{"formula": "Re2Co3Al", "sg": "Cmmm", "xc": "ML-DFT (r2SCAN)", "shear elastic modulus [GPa]": 118}
{"formula": "Si18S2F10", "sg": "F-43m, no. 216", "xc": "ML-r2SCAN+D4", "incompressibility [GPa]": 39.8}